Properties predicted by machine learning for real and hypothetical materials.

Formula & Space group & Functional & Elastic constant (C66) [GPa] \\
\hline
Ni$_{5}$Ti$_{4}$Al & P4/mmm & ML-r2SCAN & 70 \\
Sc$_{3}$Nb$_{3}$VCrN$_{2}$ & P1 & ML-r2SCAN & 78 \\
Ca$_{3}$Ga$_{7}$Zn$_{4}$ & Cm & ML-r2SCAN & 41 \\
La$_{3}$Co$_{2}$(GeN)$_{2}$N & I4/mmm & ML-r2SCAN & 87 \\
TbOsH$_{4}$ & Pbam & ML-r2SCAN & 67 \\
MgAsO3 & P1 & ML-r2SCAN & 47 \\
NaTi2HgF11 & C2/m & ML-r²SCAN+U & 13 \\
Y3RuN4 & Immm & ML-r2SCAN & 112 \\
Sr16Ga24CoCu7Au32 & Pm & ML-r2SCAN & 28 \\
UNiGe$_{4}$ & Pbam & ML-r2SCAN & 72 \\
CaPtCrGa$_{2}$ & Imm2 & ML-r2SCAN & 39 \\
PtAl$_{2}$ (platinum dialuminide) & I4/mmm & ML-r2SCAN & 53 \\
Rb$_{2}$Al$_{2}$SnP$_{4}$S$_{15}$ & P2 & ML-r2SCAN & 10 \\
CuCaIn$_{2}$Ga$_{2}$O$_{8}$ & Pm & ML-r2SCAN & 62 \\
Ca$_{6}$La$_{2}$ScAg$_{2}$Pd$_{9}$ & C2/m & ML-r2SCAN & 27 \\
CaZrTi$_{2}$O$_{7}$ & C2 & ML-r2SCAN & 37 \\
Sr$_{2}$Si$_{7}$Al & P$\bar{4}$m2 & ML-r2SCAN & 38 \\
Ca$_{3}$MgRuO$_{6}$ & C2/c & ML-r²SCAN+U & 65 \\
V$_{3}$Cu$_{4}$P$_{4}$ & Pm & ML-r2SCAN & 80 \\
Sc$_{6}$W$_{5}$N & C2/m & ML-r2SCAN & 59 \\
Ba$_{2}$ScIr$_{4}$Sb$_{3}$ & P$\bar{4}$m2 & ML-r2SCAN & 52 \\
Ca$_{12}$AgAs$_{9}$S$_{2}$ & Immm & ML-r2SCAN & 31 \\
Sr$_{2}$Ga$_{2}$Se$_{5}$ & Ima2 & ML-r2SCAN & 21 \\
Pt$_{4}$Rh$_{3}$Ga & I4/mmm & ML-r2SCAN & 119 \\
Tb$_{3}$SiTe$_{2}$ & C2/m & ML-r2SCAN & 40 \\
Ta$_{2}$Cr$_{3}$As$_{3}$O$_{10}$F$_{8}$ & Ima2 & ML-r²SCAN+U & 29 \\
C$_{6}$Ag$_{7}$N$_{3}$OS & P$\bar{1}$ & ML-r²SCAN+rVV10 & 13 \\
Cu2InSn & I4 & ML-r2SCAN & 32 \\
Ag$_{14}$InGa & Cm & ML-r2SCAN & 29 \\
Ac$_{2}$RhIrAs$_{2}$O$_{2}$ & P$\bar{4}$m2 & ML-r2SCAN & 60 \\
Sr$_{3}$Ti$_{4}$O$_{9}$ & C2 & ML-r²SCAN+U & 71 \\
Ga$_{5}$Fe$_{5}$B$_{2}$O$_{18}$ & Cmc2$_{1}$ & ML-r2SCAN & 66 \\